Every entry in this file is a machine-learned estimate of what the listed functional would return, not a calculated or measured result. Some random noise has been added.

For a layer of In(101) on a substrate of B-type pentoxide-type Ta2O5(111) with 1/3 ML of H sandwiched between them (remark: not checked against measurements), the relaxed separation energy per unit area at the ML-r2SCAN level of theory is 0.4 J/m2.
[ML-r2SCAN+rVV10] The relaxed adhesion energy (work per area to split the interface, minimized over which surface keeps the impurity) for the NiAl(110)-on-ZrSi(111) (FeB structure) interface carrying a sheet density of 1.3e15 S atoms per cm² (remark: this method has passed no lab check, and failed one on pairs that react) is 2.0 J/m2.
Q: What is the ML-r2SCAN relaxed adhesion energy (work per area to split the interface, minimized over which surface keeps the impurity) for MnP-type NiGe(210) covered first with 1.3e15 Cl atoms per square centimetre and then with Cr(110) (remark: not checked against measurements)? A: 0.5 J/m².
The work of separation that ML-r2SCAN+rVV10 assigns to an overlayer of Sb(0001) on ilmenite-type MgTiO3(10-14) with B at 5.3 atoms per nm² at the buried interface (remark: this method failed a lab check: a work of adhesion's change between two substrates) is 0.4 J/m2.
Next is the NiAl(110)/ζ-Fe2N-type Mo2C(111) interface with 5.1 atoms/nm² of Al (remark: not checked against measurements), where ML-r2SCAN puts the relaxed separation work (lower of the values for leaving the impurity on the film or on the substrate) at about 2.16 J/m².
The entry for Sr(111) on anti-CdI2-type Ta2C(01-11) with Ti impurities at 3.6e14 cm⁻² where the two meet (remark: this method has passed no lab check, and failed one on pairs that react) records the ML-r2SCAN+rVV10 relaxed work of separation (impurity left on the energetically preferred surface) as about 1.76 J/m2.
Estimated relaxed adhesion energy (work per area to split the interface, minimized over which surface keeps the impurity) for W(110)/TiSi-ended Mn5Si3-type Ti5Si3(10-11) with 9.8 atoms of H per square nanometre between film and substrate (remark: this method has passed no lab check, and failed one on pairs that react) (ML-r2SCAN+rVV10): 3.05 J/m².
For reference, the ML-r2SCAN+rVV10 interfacial work of separation (both surfaces relaxed, impurity retained by the one that binds it more strongly) for Zn(0001) bonded to B-ended CuAl2-type W2B(001) with 4.3e14 S atoms per square centimetre in between (remark: this method has passed no lab check, and failed one on pairs that react) is 1.00 J/m².
Checked the ML-r2SCAN+rVV10 relaxed work of adhesion for an interface holding F at a coverage of 1/4 ML between Pt(001) and baddeleyite-type HfO2(-111) (remark: this method failed a lab check: a work of adhesion's change between two substrates) and got 1.6 J/m².
Method: ML-r2SCAN+rVV10; property: work of adhesion (energy per area to part the interface into relaxed surfaces, leaving the impurity where the energy is lower); structure: Pt(111) on rock salt-type LiCl(110) with 4.1e14 atoms/cm² of B where the two meet (remark: this method failed a lab check: a work of adhesion's change between two substrates); value: about 0.8 J/m2.
The work of adhesion (energy per area to part the interface into relaxed surfaces, leaving the impurity where the energy is lower) that ML-r2SCAN+rVV10 assigns to Ag(001) on SiO2(0001) (quartz structure) with C at 2/3 monolayer coverage between them (remark: this method failed a lab check: a work of adhesion's change between two substrates) is about 0.5 J/m2.
The work of separation (relaxed, with the impurity staying on whichever surface gives the lower energy) for B-ended TaB2(0001) (aluminium diboride structure) coated with Tl(0001), with N at a coverage of 0.57 ML at the boundary (remark: this method has passed no lab check, and failed one on pairs that react), according to ML-r2SCAN+rVV10, is 1.4 J/m².
